Predictions of a model fitted to DFT.

According to ML-r²SCAN, a largely disordered CrHf/a-ZrO₂ stack, with 2 O/nm² at the interface (remark: a learned potential made the glass; this method failed a lab check) has an EWF of 3.5 eV.
At the ML-r2SCAN+rVV10 level, P₂Te₃ (space group No. 5) shows a shear modulus of 11 GPa.
According to ML-r2SCAN+rVV10, Re(0001) on PbO(001) (litharge structure) (remark: this method failed a lab check) has a separation work of 0.9 J/m^2.
According to ML-DD-RSH-CAM, a Ge-on-Se antisite in Cd₂GeSe₄ (space group No. 121) (remark: further charges may be stable) has a donor level (+/0) above Ev of 1.3 eV.
According to ML-HSEsol, Cd₈SSe₇Sn₈Te₈ (space group No. 1) has a predicted energy band gap of 1.1 eV.
According to ML-HSE06 with spin–orbit coupling, In0.4375Ga0.5625As/Al0.3125Ga0.6875Sb on GaSb(001) (remark: this method failed a lab check) has a valence-band edge of In₀.₄₃₇₅Ga₀.₅₆₂₅As above that of Al₀.₃₁₂₅Ga₀.₆₈₇₅Sb of -0.2 eV.
According to ML-r2SCAN, quasi-harmonic to first order, CaCl₆La₂O₂Sr (space group No. 104) has a direction-averaged linear expansion coefficient αL(300 K) computed with the r2SCAN functional of 19 ppm/°C.
At the ML-r2SCAN+rVV10 with HSE06 band edges level, Br at the Se position in In₆Se₇ (space group No. 11) (remark: further charges may be stable) shows a donor level (+/0) above Ev of 0.3 eV.
At the ML-r2SCAN+rVV10 level, nickel metasilicate (NiSiO₃) (space group No. 12) shows an effective mass of electrons of 15 m_0.
According to ML-r²SCAN, a neutral missing Ni atom in Ni₆Pt₄Th (space group No. 166) (Ni-rich conditions) has a formation enthalpy of 0.9 eV.
According to ML-r²SCAN, a largely disordered Al₃Cd/a-HfO₂ stack, with 4.5 O/nm² at the interface (remark: a learned potential made the glass) has an unrelaxed work of adhesion of 3.2 J/m^2.
At the ML-r²SCAN level, the (211) surface plane of Au₆MgPd (space group No. 225) shows a specific surface energy of 1.1 J/m^2.
According to ML-vdW-DF3-opt2, BeMg₄Te₅ (space group No. 8) has a predicted energy band gap of 2.4 eV.
At the ML-HSE06, on the structure from r2SCAN+rVV10 level, CO₄Ti (space group No. 14) shows an ε∞ (HSE06) of 3.9.
According to ML-r2SCAN+rVV10, monolayer WSSe (S side down) on TiTe2 has a rigid work of separation of 0.3 J/m^2.
At the ML-r2SCAN+rVV10 with HSE06 band edges level, the S self-interstitial in PtS₄Te (space group No. 12) (growth conditions giving the lowest defect formation energy) (remark: further charges may be stable) shows a defect formation energy at mid-gap of 0.9 eV.
At the ML-r²SCAN level, CaHf4N6 (space group Cmcm) shows a total (electronic + ionic) dielectric constant of 38.
According to ML-r²SCAN, CaO₆Ru₂ (space group No. 136) has a hole effective mass of 2.7 m_0.
At the ML-r²SCAN level, GeRh₄SnZn₂ (space group No. 123) shows a predicted energy band gap of 0.0 eV.
According to ML-r2SCAN+rVV10, R-3m HgIn(10-14) on R-3m MoB2(01-12) (remark: this method failed a lab check) has an ideal work of separation (W_sep) of 2.3 J/m^2.
According to ML-r²SCAN, CoNb₂NiS₂Sn₂ (space group No. 157) has a formation energy per atom of -0.5 eV atom⁻¹.
According to ML-r²SCAN, amorphous SiO₂/HfO₂ with a mixed-oxide dipole layer (50% Dy, 50% In) (remark: a learned potential made the glass; this method failed a lab check; the HfO2 is largely crystalline) has a ΔVT of -0.25 V.
At the ML-r²SCAN level, the (051) surface plane of FePd₂ (space group No. 71) shows a workfunction of 4.7 eV.
According to ML-r2SCAN+rVV10, 49.7SnO₂·15.8Al₂O₃·29.1WO₃·5.5Ga₂O₃ glass (remark: a learned potential made the glass) has a ΔE_form of -2.2 eV atom⁻¹.